formula & space group & system & theory & remark & formation energy (charge +2, Fermi level at VBM) [eV] \\
\hline
ordered CdSe$_{0.75}$S$_{0.25}$ & Pmm2, #25 & Se$_\text{i}$, growth conditions giving the lowest defect formation energy & ML-r2SCAN+rVV10 with HSE06 band edges & further charges may be stable & 1.20 \\
O5 V2 & Pmmn, #59 & Co$_\text{V}$, growth conditions giving the lowest defect formation energy & ML-r2SCAN+rVV10 with HSE06 band edges & further charges may be stable & 0.02 \\
Bi1 Cd1 Cu2 Se3 Si1 & Cm, #8 & v$_\text{Se}$, growth conditions giving the lowest defect formation energy & ML-r2SCAN+rVV10 with HSE06 band edges & further charges may be stable & 1.61 \\
Mg1 O6 Sr2 Te1 & C2/m, #12 & Fe$_\text{Sr}$, growth conditions giving the lowest defect formation energy & ML-r2SCAN with HSE06 band edges & further charges may be stable & -0.91 \\